A fitted model's guesses for real and hypothetical materials (not simulated directly).

According to ML-r2SCAN+rVV10, InSb3Se6 (space group P21/m) has a CBM effective mass of 0.3 mₑ.

At the ML-HSE06 + spin-orbit coupling level, InSb$_{0.875}$P$_{0.125}$/AlSb on a (110) In$_{0.5625}$Ga$_{0.4375}$Sb substrate (remark: this method failed a lab check) shows a valence-band edge of the first layer above that of the second layer of 0.4 eV.

At the ML-DFT-r2SCAN level, Ba$_2$SrVAsPt (space group P1) shows an estimated E$_g$ of 0.0 eV.

According to ML-DFT-r2SCAN, a V$_2$B$_3$ contact on AlGaN$_2$(0001) has an interfacial energy σ of 2.1 J m-2.

According to ML-r2SCAN+rVV10 with HSE06 band edges, Fm-3m Al(111) on Pnma GdAlO3(110) (remark: this method failed a lab check; 4f levels left out) has an n-type barrier height of 2.4 eV.

At the ML-r2SCAN0 level, YTiF7 (space group P21) shows an ε(0) of 8.

According to ML-DFT-PBEsol, the (013) surface of LaV2B6 (space group Immm) has an electron work function of 3.7 eV.

According to ML-DD-RSH-CAM with spin-orbit coupling, Sr$_2$In$_4$BP$_5$ (space group P4) has an estimated E$_g$ of 1.3 eV.

At the ML-r2SCAN+rVV10 level, the W$_2$C(111)/Rh(111) interface (remark: this method failed a lab check) shows a W$_{sep}$ of 4.4 J m-2.

At the ML-r2SCAN+rVV10 level, amorphous 62.6Al$_2$O$_3$-27.6BaO-9.8SiO$_2$ (mol%) (remark: a learned potential made the glass) shows a density (d) of 3.5 g cm⁻³.

At the ML-r2SCAN+D4 level, TiSeBr (space group P2$_1$/m) shows a G of 18 GPa.

At the ML-DFT-r2SCAN level, BeZnCd$_2$Sn$_4$P$_8$ (space group Pm) shows an ε(0) of 13.

According to ML-DFT-r2SCAN, the NiPb/Al$_2$O$_3$ interface (remark: a learned potential made the glass) has an unrelaxed interfacial separation energy per unit area of 0.2 J m-2.

At the ML-r2SCAN with hybrid band edges level, amorphous Nb0.9Hf0.1O2.45 on InAlAs2 (remark: a learned potential made the glass; this method failed a lab check) shows an electron barrier height of 0.4 eV.

According to ML-r2SCAN+rVV10, Fm-3m K2Pt(111) on R-3c Al2O3(0001) (remark: this method failed a lab check) has a W$_{sep}$ of 1.4 J m-2.

According to ML-DFT-r2SCAN, ThTaBi (space group P4/nmm) has a G of 33 GPa.

At the ML-r2SCAN+rVV10 level, C$_9$H$_{13}$N$_3$O$_4$ (space group P$\bar{1}$) shows an estimated E$_g$ of 3.1 eV.

According to ML-GW (G0W0@r2SCAN), C$_9$H$_{21}$P (space group P$\bar{1}$) has an estimated E$_g$ of 7.4 eV.

At the ML-DFT-r2SCAN level, one cobalt and one nickel atom with their lattice sites swapped in NiCo$_{10}$B$_3$ (space group Fm$\bar{3}$m) (charge: 0) shows an antisite pair formation energy (nearby sites) of -0.1 eV.

According to ML-DFT-r2SCAN, amorphous Si50Ge34Zr16 oxide (remark: a learned potential made the glass) has a static relative permittivity ε$_r$ of 5.8.

At the ML-DFT-r2SCAN level, Mg16Sc14V7CrTe2 (space group I4/mmm) shows a formation energy from the elements of -0.1 eV/atom.

At the ML-HSE06 + spin-orbit coupling level, GaP/GaSb on a (001) AlSb substrate (remark: this method failed a lab check) shows a valence-band edge of the first layer above that of the second layer of -0.4 eV.

At the ML-DFT-HSE06 level, amorphous 52.6SiO$_2$-20.4La$_2$O$_3$-11.2Al$_2$O$_3$-15.8MgO (mol%) (remark: a learned potential made the glass) shows an estimated bandgap energy with band tails included of 5.6 eV.

According to ML-r2SCAN with HSE06 band edges, a vacancy on the oxygen sublattice (VO) in YIG (Y$_3$Fe$_5$O$_{12}$) (space group Ia$\bar{3}$d) (optimal growth conditions for forming the defect) (remark: further charges may be stable) has a defect formation energy E^f for a mid-gap Fermi level of 0.8 eV.